Machine-learning estimates, not calculations

* In(101) deposited on Ta-terminated Ta$_2$AlC(0001): ML-estimated r²SCAN+rVV10 (remark: this method has passed no lab check, and failed one on pairs that react) work of separation 3.12 J/m²
* LaPt$_2$(100)/YRh$_2$(100) stack: ML-estimated r²SCAN+rVV10 work of separation 4.3 J/m²
* ZrTe(10$\bar{1}$0)/VB$_2$(10$\bar{1}$1) stack: ML-estimated r²SCAN+rVV10 work of separation 0.8 J/m²
* P-6m2 WC(10-10) on Pm-3m NbO(110): ML-estimated r²SCAN+rVV10 work of separation 2.46 J/m²
* Pmn21 WTe2(001) on I41/amd YVO4(110): ML-estimated r²SCAN+rVV10 (remark: this method failed a lab check: work of separation) work of separation 0.32 J/m²
* P-421c Pd4S(100) on R-3m Sr2NI(10-14): ML-estimated r²SCAN+rVV10 (remark: this method failed a lab check: work of separation) work of separation 1.55 J/m²
* Cu(110)/TiAl$_3$(101) stack: ML-estimated r²SCAN+rVV10 work of separation 3.68 J/m²
* Fm-3m Ni(111) on R-3m RbDyO2(10-14): ML-estimated r²SCAN+rVV10 (remark: this method failed a lab check: work of separation) work of separation 1.07 J/m²